Machine-learning estimates for possibly hypothetical materials (not simulated directly):

[ML-r²SCAN+rVV10] FeF2(001) (P42/mnm)/NbIr3(111) (Pm-3m) junction (remark: this method failed a lab check): work of separation = 2.22 J/m²
[ML-r²SCAN] tetragonal HoCdZn5 [No. 123], (1 1 2) surface plane: work function = 3.95 eV
[ML-r²SCAN+rVV10] P63/mmc MoTe2(0001) on Immm CsS(010) (remark: this method failed a lab check): work of separation = 0.26 J/m²
[ML-r²SCAN] hexagonal CaPt3 [No. 194], (10-10) surface plane: work function = 3.56 eV
[ML-r²SCAN+rVV10] amorphous zinc-arsenic-antimony-selenium (35 at.% Zn, 21 at.% As, 13 at.% Sb and 31 at.% Se) (remark: a learned potential made the glass): Young's modulus = 40.6 GPa
[ML-r²SCAN+rVV10] hexagonal Tl12As4Se4S3O9 [No. 173]: electron effective mass = 0.76 electron masses
[ML-r²SCAN+U] GaCrMo2O8 [Cm]: electron effective mass = 5.6 electron masses
[ML-r²SCAN] Fe3Tc/a-Al2O3 stack (remark: a learned potential made the glass; this method failed a lab check): effective work function = 4.36 eV
[ML-r²SCAN+rVV10] monoclinic Na3SnF7 [No. 8]: hole mass = 11.6 m_e
[ML-r²SCAN] rhombohedral Y4RhPd2 [No. 166], (0001) surface plane: surface energy = 0.96 J/m²
[ML-r²SCAN+rVV10] rhombohedral La8As3Se4S [No. 166]: estimated band gap = 0.00 eV
[ML-r²SCAN] cubic manganese [No. 229], isolated Ga impurity: heat of solution from its element = -0.60 eV
[ML-r²SCAN+rVV10] Cu3Au(111)/Bi2Se3 monolayer junction: unrelaxed work of separation = 0.93 J/m²
[ML-r²SCAN+rVV10 with HSE06 band edges] monolayer arsenene on Pb(100) (remark: this method failed a lab check): electron barrier = 0.62 eV
[ML-HSE06 + spin-orbit coupling] In0.6875Ga0.3125As/In0.1875Al0.8125As0.5Sb0.5 on GaAs(110) (remark: this method failed a lab check): electron barrier from the first layer into the second = 0.38 eV
[ML-r²SCAN+rVV10 with HSE06 band edges] film of Th3N4(0001) (R-3m) on Cu2ZnSnS4(100) (I-4), lattice match 2: valence offset (film less substrate) = 0.05 eV
[an ML model of a dielectric-dependent hybrid + spin-orbit coupling] KTa0.25Sb0.75O3/Sr0.5Pb0.5SnO3 heterojunction, (001) orientation, at the in-plane lattice constant of SrZr0.5Sn0.5O3 (remark: this method failed a lab check): hole barrier from the first layer into the second = -0.69 eV
[an ML model of the study of a defect (r²SCAN+rVV10, against HSE06's band edges)] K3Ga3As4 [Pnna], Si on Ga's site (remark: further charges may be stable): defect's formation energy in mid-gap, under the growth that favours it = 0.47 eV
[ML-r²SCAN] tetragonal CaTi8Ag4 [No. 139], (0 0 1) surface plane: work function = 3.12 eV
[ML-r²SCANh] orthorhombic Y2ZnS4 [No. 62]: static dielectric constant = 12.3
[ML-r²SCAN+rVV10] amorphous (Hf0.72Sn0.28)O2 (remark: a learned potential made the glass): Young's modulus = 143 GPa
[ML-r²SCAN] TaSc/a-HfSiO4 stack, interfacial oxygen 7 nm⁻² (remark: a learned potential made the glass; this method failed a lab check): effective work function = 3.71 eV
[ML-r²SCAN+rVV10] amorphous Al75Sr25 oxide (remark: a learned potential made the glass): Young's modulus = 99 GPa
[ML-r²SCAN] amorphous nickel-iron-zirconium (77 at.% Ni, 15 at.% Fe and 8 at.% Zr) (remark: a learned potential made the glass): formation energy = -0.04 eV/atom